Estimates for ideal, clean interfaces

compound	method	remark	ideal work of separation [J/m2]
hexagonal NbB2(11-20)/cubic BaO(100) stack	estimated r²SCAN+rVV10	this method failed a lab check: work of separation	1.39